Estimated by a model fitted to DFT

Calculations on the +1 state of interstitially diffusing Sb in α-Al2O3 with ML-estimated r2SCAN yield a hopping barrier for long-range diffusion of 2.01 eV. Calculations on the N interstitial next to substitutional N on the O site in monoclinic HfO2 with surrogate HSE06 yield a complex binding energy for total charge +2 of 2.49 eV. With ML-estimated HSE06, we obtain for Li at an interstitial site with the Cl_N substitutional defect as its nearest neighbour in wurtzite AlN an energy lowering upon pairing, Cl_N(+2) + Li_i(+1) → Cl_N–Li_i(+3) of -0.99 eV.